# Predictions of a model fitted to DFT for real and hypothetical materials (not simulated directly)

With ML-r²SCAN with HSE06 band edges, we obtain for Si(001) with a ScRh overlayer (remark: this method failed a lab check) an electron barrier of 0.26 eV.
With ML-r²SCAN+rVV10, we obtain for amorphous Sb40Ga19Ge13S28 (remark: a learned potential made the glass) a Young's modulus of 42.3 GPa.
Calculations on a Gd atom occupying a Zn lattice site (GdZn) in HgZnTe₂ (#122) with an ML model of the study of a defect (r²SCAN+rVV10, against HSE06's band edges) (remark: further charges may be stable) yield a defect's formation energy in mid-gap, under the growth that favours it of 1.20 eV.
Calculations on MgCoAl₄O₈ (#160) with ML-r²SCAN+U and HSE06 yield an electronic permittivity of 3.09.